Machine-learning estimates, not calculations

Crystal & Functional & Remark & Interfacial work of separation [J/m²] \\
\hline
Fm-3m HoTe(100) on I4/mmm Ca4Bi2O(001) & ML-estimated r2SCAN+rVV10 & this method failed a lab check: work of separation & 0.54 \\
hexagonal FeSn(0001)/cubic LaZn(111) & ML-estimated r2SCAN+rVV10 & - & 2.74 \\